Estimates, from a fitted model

Columns: ML-estimated bulk modulus [gigapascals]; ML-estimated thermal conductivity k [W/(m K)]; ML-estimated ΔH_f [eV/at.]; ML-estimated Vickers hardness [gigapascals]; ML-estimated mean atomic volume [Å³]
Al2Si0.935O4.408F1.2H0.8 | 130 6.4 -3.19 11.3 9.32
Nd2SrNiO5 | 130 2.40 -3.00 6.9 13.96
Ba2NiGe2O7 (P-421m) | 90 2.53 -2.40 5.3 16.09
CaNi3Ti4O12 | 210 2.90 -2.71 11.1 10.07
Mo5P3 | 240 14.0 -0.53 11.7 14.15
Li2Ca(CO3)2 | 60 2.38 -2.27 2.94 10.54
Zr2Ni2PdF14 | 21 2.28 -2.99 3.67 13.88
Fe(BiS2)2 | 40 1.09 -0.42 1.39 23.1